formula, theory, remark, result
"AgNbO3/BaxSr1−xZrO3 (x = 0.5) interface, strained to PbHfO3 (001)", an ML model of a dielectric-dependent hybrid + spin-orbit coupling, this method failed a lab check, valence-band offset (AgNbO3 minus Ba0.5Sr0.5ZrO3) 1.2 eV
"AgTaxNb1−xO3 (x = 0.75)/BaxSr1−xTiO3 (x = 0.5) interface, strained to SrTiO3 (001)", an ML model of a dielectric-dependent hybrid + spin-orbit coupling, this method failed a lab check, valence-band offset (AgTa0.75Nb0.25O3 minus Ba0.5Sr0.5TiO3) 0.4 eV
CaZr0.5Hf0.5O3/BaTi0.25Ge0.75O3 on AgTaO3(001), an ML model of a dielectric-dependent hybrid + spin-orbit coupling, this method failed a lab check, valence-band offset (CaZr0.5Hf0.5O3 minus BaTi0.25Ge0.75O3) -0.5 eV
K0.5Na0.5SbO3/LaYO3 on BiScO3(001), an ML model of a dielectric-dependent hybrid + spin-orbit coupling, this method failed a lab check, valence-band offset (K0.5Na0.5SbO3 minus LaYO3) -0.4 eV
"Ba0.5Sr0.5Sn0.5Ti0.5O3/KTaxSb1−xO3 (x = 0.75) interface, strained to SrTiO3 (001)", an ML model of a dielectric-dependent hybrid + spin-orbit coupling, this method failed a lab check, valence-band offset (Ba0.5Sr0.5Sn0.5Ti0.5O3 minus KTa0.75Sb0.25O3) 0.2 eV
"LaGaO3/YInO3 interface, strained to GdScO3 (001)", an ML model of a dielectric-dependent hybrid + spin-orbit coupling, this method failed a lab check, valence-band offset (LaGaO3 minus YInO3) -0.2 eV
"β-(AlxGa1−x)2O3 (x = 0.25)/β-AlxIn1−xGaO3 (x = 0.75) interface, strained to β-Al1.25Ga0.75O3 (010)", an ML model of a dielectric-dependent hybrid + spin-orbit coupling, this method failed a lab check, valence-band offset (β-Al0.5Ga1.5O3 minus β-Al0.75In0.25GaO3) 0.0 eV
"BaxCa1−xTiO3 (x = 0.5)/KTaO3 interface, strained to LaGaO3 (001)", an ML model of a dielectric-dependent hybrid + spin-orbit coupling, this method failed a lab check, valence-band offset (Ba0.5Ca0.5TiO3 minus KTaO3) 0.5 eV
β-Al0.75In0.5Ga0.75O3/β-Al1.5Ga0.5O3 on β-In0.25Ga1.75O3(010), an ML model of a dielectric-dependent hybrid + spin-orbit coupling, this method failed a lab check, valence-band offset (β-Al0.75In0.5Ga0.75O3 minus β-Al1.5Ga0.5O3) 0.2 eV
"Ba0.5Pb0.5Hf0.25Ti0.75O3/Sr0.5Pb0.5Sn0.75Ge0.25O3 interface, strained to SrTiO3 (001)", an ML model of a dielectric-dependent hybrid + spin-orbit coupling, this method failed a lab check, valence-band offset (Ba0.5Pb0.5Hf0.25Ti0.75O3 minus Sr0.5Pb0.5Sn0.75Ge0.25O3) 0.2 eV
PbHfO3/CaZr0.75Ti0.25O3 on YLuO3(001), an ML model of a dielectric-dependent hybrid + spin-orbit coupling, this method failed a lab check, valence-band offset (PbHfO3 minus CaZr0.75Ti0.25O3) 1.1 eV
"KTaxSb1−xO3 (x = 0.5)/LaAlxSc1−xO3 (x = 0.25) interface, strained to BaHf0.25Ti0.75O3 (001)", an ML model of a dielectric-dependent hybrid + spin-orbit coupling, this method failed a lab check, valence-band offset (KTa0.5Sb0.5O3 minus LaAl0.25Sc0.75O3) -0.4 eV
β-Al0.5In0.25Ga1.25O3/β-AlIn0.25Ga0.75O3 on β-Al1.5In0.25Ga0.25O3(001), an ML model of a dielectric-dependent hybrid + spin-orbit coupling, this method failed a lab check, valence-band offset (β-Al0.5In0.25Ga1.25O3 minus β-AlIn0.25Ga0.75O3) 0.2 eV
"β-Al0.25In0.25Ga1.5O3/β-Al0.75In0.5Ga0.75O3 interface, strained to β-Al1.5Ga0.5O3 (−201)", an ML model of a dielectric-dependent hybrid + spin-orbit coupling, this method failed a lab check, valence-band offset (β-Al0.25In0.25Ga1.5O3 minus β-Al0.75In0.5Ga0.75O3) -0.2 eV
"SrZrO3/Sr0.5Pb0.5Hf0.75Ti0.25O3 interface, strained to PbSnO3 (001)", an ML model of a dielectric-dependent hybrid + spin-orbit coupling, this method failed a lab check, valence-band offset (SrZrO3 minus Sr0.5Pb0.5Hf0.75Ti0.25O3) -1.3 eV
"BaSnxTi1−xO3 (x = 0.5)/KTaO3 interface, strained to KNbO3 (001)", an ML model of a dielectric-dependent hybrid + spin-orbit coupling, this method failed a lab check, valence-band offset (BaSn0.5Ti0.5O3 minus KTaO3) 0.0 eV
"AgTaO3/BiAlO3 interface, strained to SrTiO3 (001)", an ML model of a dielectric-dependent hybrid + spin-orbit coupling, this method failed a lab check, valence-band offset (AgTaO3 minus BiAlO3) 0.1 eV
"BiAlxY1−xO3 (x = 0.25)/PbSnxTi1−xO3 (x = 0.5) interface, strained to SrTiO3 (001)", an ML model of a dielectric-dependent hybrid + spin-orbit coupling, this method failed a lab check, valence-band offset (BiAl0.25Y0.75O3 minus PbSn0.5Ti0.5O3) 0.3 eV
"β-(InxGa1−x)2O3 (x = 0.25)/β-(AlxGa1−x)2O3 (x = 0.75) interface, strained to β-Al0.25In0.25Ga1.5O3 (010)", an ML model of a dielectric-dependent hybrid + spin-orbit coupling, this method failed a lab check, valence-band offset (β-In0.5Ga1.5O3 minus β-Al1.5Ga0.5O3) 0.2 eV
"β-Ga2O3/β-(InxGa1−x)2O3 (x = 0.25) interface, strained to β-Al0.75Ga1.25O3 (010)", an ML model of a dielectric-dependent hybrid + spin-orbit coupling, this method failed a lab check, valence-band offset (β-Ga2O3 minus β-In0.5Ga1.5O3) -0.1 eV
"β-Al1.25In0.25Ga0.5O3/β-(AlxGa1−x)2O3 (x = 0.25) interface, strained to β-Al0.75In0.25GaO3 (010)", an ML model of a dielectric-dependent hybrid + spin-orbit coupling, this method failed a lab check, valence-band offset (β-Al1.25In0.25Ga0.5O3 minus β-Al0.5Ga1.5O3) -0.2 eV
"SrTixGe1−xO3 (x = 0.75)/SrHfxTi1−xO3 (x = 0.5) interface, strained to Ca0.5Pb0.5Zr0.5Ge0.5O3 (001)", an ML model of a dielectric-dependent hybrid + spin-orbit coupling, this method failed a lab check, valence-band offset (SrTi0.75Ge0.25O3 minus SrHf0.5Ti0.5O3) 0.5 eV
"Ba0.5Pb0.5Hf0.5Ti0.5O3/Ba0.5Sr0.5Zr0.5Sn0.5O3 interface, strained to BaZr0.75Ti0.25O3 (001)", an ML model of a dielectric-dependent hybrid + spin-orbit coupling, this method failed a lab check, valence-band offset (Ba0.5Pb0.5Hf0.5Ti0.5O3 minus Ba0.5Sr0.5Zr0.5Sn0.5O3) 1.0 eV
"KTaO3/NaTaO3 interface, strained to La0.5Bi0.5LuO3 (001)", an ML model of a dielectric-dependent hybrid + spin-orbit coupling, this method failed a lab check, valence-band offset (KTaO3 minus NaTaO3) 0.0 eV
"β-(AlxGa1−x)2O3 (x = 0.375)/β-Al0.5In0.25Ga1.25O3 interface, strained to β-In0.25Ga1.75O3 (010)", an ML model of a dielectric-dependent hybrid + spin-orbit coupling, this method failed a lab check, valence-band offset (β-Al0.75Ga1.25O3 minus β-Al0.5In0.25Ga1.25O3) -0.1 eV
"β-(AlxGa1−x)2O3 (x = 0.625)/β-AlxIn1−xGaO3 (x = 0.75) interface, strained to β-Al1.5In0.5O3 (001)", an ML model of a dielectric-dependent hybrid + spin-orbit coupling, this method failed a lab check, valence-band offset (β-Al1.25Ga0.75O3 minus β-Al0.75In0.25GaO3) -0.2 eV
"BaxCa1−xHfO3 (x = 0.5)/K0.5Ag0.5Ta0.25Nb0.75O3 interface, strained to LSAT (001)", an ML model of a dielectric-dependent hybrid + spin-orbit coupling, this method failed a lab check, valence-band offset (Ba0.5Ca0.5HfO3 minus K0.5Ag0.5Ta0.25Nb0.75O3) -0.8 eV
BaSnO3/LaSc0.75In0.25O3 on LaYO3(001), an ML model of a dielectric-dependent hybrid + spin-orbit coupling, this method failed a lab check, valence-band offset (BaSnO3 minus LaSc0.75In0.25O3) -0.3 eV
PbHfO3/Ba0.5Pb0.5TiO3 on PrScO3(001), an ML model of a dielectric-dependent hybrid + spin-orbit coupling, this method failed a lab check, valence-band offset (PbHfO3 minus Ba0.5Pb0.5TiO3) 0.1 eV
"CaHfxSn1−xO3 (x = 0.75)/KxAg1−xTaO3 (x = 0.5) interface, strained to SrTiO3 (001)", an ML model of a dielectric-dependent hybrid + spin-orbit coupling, this method failed a lab check, valence-band offset (CaHf0.75Sn0.25O3 minus K0.5Ag0.5TaO3) -0.7 eV
"PbSnO3/KTaO3 interface, strained to Sr0.5Pb0.5ZrO3 (001)", an ML model of a dielectric-dependent hybrid + spin-orbit coupling, this method failed a lab check, valence-band offset (PbSnO3 minus KTaO3) 0.4 eV
"LaGaxSc1−xO3 (x = 0.75)/LaScO3 interface, strained to KTaO3 (001)", an ML model of a dielectric-dependent hybrid + spin-orbit coupling, this method failed a lab check, valence-band offset (LaGa0.75Sc0.25O3 minus LaScO3) 0.0 eV